{"formula": "C2/m Ga2O3(100) on P42/mmc PtS(101)", "xc": "ML-r2SCAN+rVV10", "remark": "this method failed a lab check", "work of separation [J/m²]": 0.63}
{"formula": "In0.375Al0.625As/In0.625Al0.375As on InP(110)", "xc": "ML-HSE06+SOC", "remark": "this method failed a lab check", "electron barrier from the first layer into the second [eV]": -0.25}
{"formula": "ScPdSb(110) (F-43m) on top of lead zirconate (001) (Pbam)", "xc": "ML-r2SCAN+rVV10 with HSE06 band edges", "valence offset (film less substrate) [eV]": 3.31}
{"formula": "Ba2SrAl2TeO9", "sg": "C2, no. 5", "xc": "ML-r²SCAN", "electronic permittivity by r2SCAN": 3.55}
{"formula": "monolayer InSe on Fe(110)", "xc": "ML-r2SCAN+rVV10 with HSE06 band edges", "remark": "this method failed a lab check", "electron barrier [eV]": 0.65}
{"formula": "Cs6LuAsSe16S16", "sg": "P2_1/c, no. 14", "xc": "ML-r2SCAN+rVV10", "predicted band gap [eV]": 1.67}
{"formula": "Pd6ZnSb", "sg": "Fm-3m, no. 225", "xc": "ML-r²SCAN", "shear modulus [GPa]": 43.4}
{"formula": "Fr2Mg3SiN4", "sg": "C222", "xc": "ML-HSE", "predicted band gap [eV]": 2.65}
{"formula": "amorphous Hf33Zr29Ti19C19 oxide", "xc": "ML-r2SCAN+rVV10", "remark": "a learned potential made the glass", "Young's modulus [GPa]": 119}
{"formula": "Ti3Ge2Bi4O16", "sg": "R3, no. 146", "xc": "ML-r2SCAN+U", "hole mass [m_e]": 4.8}
{"formula": "KGaO2", "sg": "Ibca, no. 73", "xc": "ML-r²SCAN", "bulk modulus [GPa]": 67}
{"formula": "Cu2SbS2", "sg": "P63/mmc", "xc": "ML-HSE", "predicted band gap [eV]": 0.00}
{"formula": "SrMgV3O2N5", "sg": "P3m1, no. 156", "case": "T = 300 K", "xc": "ML-r²SCAN", "isotopically pure lattice thermal conductivity [W/(m K)]": 8.0}
{"formula": "aluminum nitride (0001)A (P6_3mc) on top of boron arsenide (110) (F-43m)", "xc": "ML-r2SCAN+rVV10 with HSE06 band edges", "valence offset (film less substrate) [eV]": -2.70}
{"formula": "single-layer MoSSe (Se side down) on a tin(100) electrode", "xc": "ML-r2SCAN+rVV10 with HSE06 band edges", "remark": "this method failed a lab check", "electron barrier [eV]": 0.84}
{"formula": "indium phosphide/Al0.875In0.125As grown on InP(110)", "xc": "ML-HSE06+SOC", "remark": "this method failed a lab check", "electron barrier from the first layer into the second [eV]": 0.51}
{"formula": "Rb2GeS3", "sg": "C2/m, no. 12", "xc": "ML-r2SCAN and r2SCAN+rVV10", "electronic permittivity": 3.47}
{"formula": "amorphous Hf47Si28Sr13Fe12 oxide", "xc": "ML-r²SCAN", "remark": "a learned potential made the glass", "static dielectric constant": 12.3}
{"formula": "MgHgZn2Se4", "sg": "I-4, no. 82", "case": "(100) facet", "xc": "ML-r²SCAN", "ionization potential [eV]": 6.01}
{"formula": "HoI2F", "sg": "P6_3/mmc, no. 194", "xc": "ML-r2SCAN+rVV10", "hole mass [m_e]": 0.93}
{"formula": "CsSmZnTe3", "sg": "Cmcm", "case": "Zn and Sm on each other's sites, charge: 0", "xc": "ML-r²SCAN", "energy to exchange two nearby atoms [eV]": 2.01}
{"formula": "SrNi(SeO4)2", "sg": "R-3, no. 148", "case": "Te_{Se}, in the growth limit that most favours this defect", "xc": "ML-r2SCAN with HSE06 band edges", "remark": "further charges may be stable", "formation energy with Fermi level in mid gap [eV]": 1.19}
{"formula": "ZrPtBi", "sg": "Pnma, no. 62", "xc": "ML-r²SCAN", "plasma energy in r2SCAN [eV]": 2.80}
{"formula": "amorphous Hf0.81Ta0.19O2.1", "xc": "ML-r²SCAN", "remark": "a learned potential made the glass", "static dielectric constant": 19.3}